Estimates from a network trained on simulations.

Q: What does ML-r2SCAN meta-GGA give for YFe4GePd6Pt4 (P-6m2)?
A: The formation energy per atom is -0.40 eV per atom.